ML estimates for possibly hypothetical materials (not simulated directly)

Calculations on Sr3Ca5Te8 (space group R-3m, No. 166) with ML-HSE06 yield an estimated band gap Eg of 2.3 eV.

With ML-HSE06 with spin–orbit coupling, we obtain for the Ga0.25Al0.75As/Al0.125Ga0.875As0.375Sb0.625 heterojunction on a (001) GaAs substrate (remark: this method failed a lab check) an electron barrier from Al0.75Ga0.25As into Al0.125Ga0.875As0.375Sb0.625 of 0.0 eV.